non-crystalline (HfO2)0.562(TiO2)0.315(Ta2O5)0.124 by ML-DFT-r2SCAN (remark: a learned potential made the glass) → static dielectric constant 21
BeSiP2 [#26], Si on the Be site by ML-DD-RSH-CAM (remark: further charges may be stable) → transition level above valence band (+1/0) 1.6 eV
Ti3N4 [C2/m], (100) surface, from the bulk band edges by ML-DFT-HSE06 → ionization energy 5.5 eV
Ca2V4GeN4 [Cmce] by ML-DFT-r2SCAN → plasma frequency 2.1 eV
Zn3AgSn8Ir6Rh5 [#2], (100) surface plane by ML-DFT-r2SCAN → work function 4.6 eV
PmNbReGe2 (promethium niobium rhenium germanide) [#67] by ML-DFT-r2SCAN (remark: 4f levels left out) → estimated band gap 0.0 eV
GaP/ZnTe interface, coherently strained to (001)-oriented GaSb by ML-HSE06+SOC (remark: this method failed a lab check) → hole barrier from the first layer into the second 0.2 eV
Ta2Ni(101) contact to monoclinic ZrO2(110) by ML-r2SCAN+rVV10 with HSE06 band edges (remark: this method failed a lab check) → electron barrier 1.0 eV
Ta9VO25 (tantalum vanadium oxide) [#82], C substituting for O, defect formation energy minimized over growth conditions by ML-r2SCAN with HSE06 band edges (remark: further charges may be stable) → formation energy with Fermi level in mid gap 2.8 eV
FrLa3F10 [Fm-3m] by ML-DFT-r2SCAN → mean electron effective mass 9 m_e
C30H28F4N12O6 [#2] by ML-DFT-r2SCAN → electronic permittivity by r2SCAN 2.8
BiSbO2F2 [#62] by ML-r2SCAN+rVV10 → mean electron effective mass 0.8 m_e
non-crystalline B35H30N35 (2.986 g/cc) by ML-DFT-r2SCAN (remark: a learned potential made the glass) → static dielectric constant 8
BeP2 (beryllium diphosphide) [#140] by ML-HSE06+D3 → estimated band gap 0.7 eV
amorphous La0.6Si0.4O1.46N0.16–4H-SiC interface by ML-r2SCAN with hybrid band edges (remark: a learned potential made the glass; this method failed a lab check) → electron barrier 1.4 eV
ordered AlSb0.25As0.75 [#9], (010) surface plane, from the bulk band edges by ML-r2SCAN+rVV10 → ionization energy 5.4 eV